These notes report only estimates from a machine-learned model of what the named methods would give, not calculations or measurements. Some random noise has been added.

Our ML-estimated HSE06 estimate of the E_bind (neutral defects, isolated defects minus complex) for As on C's site next to interstitial Sc in 3C-SiC (F-43m) is 0.6 eV.
ML-estimated HSE06 puts the E<sub>bind</sub> (positive means attraction) for neutral defects for Se on O's site next to Te on O's site in wurtzite BeO (P63mc) at 1.37 eV.
Going by ML-estimated HSE06, the complex binding energy (neutral pair from neutral constituents, isolated defects minus complex) for the Sc–Au complex (Sc(Cd)–Au(i)) in zinc blende cadmium telluride should be 1.1 eV.
The predicted Eb (neutral pair from neutral constituents, positive = bound) for a substitutional Cd dopant adjacent to the Nb interstitial in carbon (Fd-3m), using ML-estimated HSE06, is 5.73 eV.
Evaluating the pairing energy (neutral pair from neutral constituents, isolated defects minus complex) for Cu at the Sc position complexed with an interstitial Mo atom in cubic scandium(III) oxide with ML-estimated HSE06 gives 5.2 eV.
Based on ML-estimated HSE06, the pair dissociation energy (energy needed to split the neutral pair into isolated neutral defects) for an extra Cu atom on the monolayer paired with F on the S sublattice at nearest-neighbour distance in WS2 monolayer is estimated at 0.9 eV.
The value we adopt for the ML-estimated HSE06 neutral-pair binding energy of the Ni_W substitutional defect and an adsorbed Sc atom side by side in WSe2 monolayer is about 4.6 eV.
